Estimates for ideal, clean interfaces

compound  theory  remark  ideal work of separation [J/m2]
P-3m1 MgAl2C2(10-11) on I-42d CuAlS2(101)  estimated r2SCAN+rVV10  -  0.97
film of fcc Ag(100) on hexagonal CaAgAs(10-10)  estimated r2SCAN+rVV10  this method failed a lab check: work of separation  1.72